Calculated results with some random noise added

monoclinic InGaZnO4 [P2/m, no. 10], Si(Ga)–O(i), alloy with ordered site occupancy
functional: approximate HSE
association energy (> 0 is attractive) for neutral pair from neutral constituents: 0.21 eV

alpha-Al2O3 [R-3c], Cl on O's site next to interstitial H
functional: approximate HSE
remark: a lower state of Cl_O–H_i(+3) may be missing
association energy (> 0 is attractive) for p-type limit, EF = Ev: 0.76 eV

monoclinic HfO2, Mg(Hf)–N(O)
functional: approximate HSE
association energy (> 0 is attractive) for (Mg(Hf)-N(O))^+2 formed from Mg(Hf)^0 + N(O)^+2: 2.9 eV

hexagonal La2O3, Y(La)–V(O)
functional: approximate HSE
association energy (> 0 is attractive) for neutral pair from neutral constituents: 0.38 eV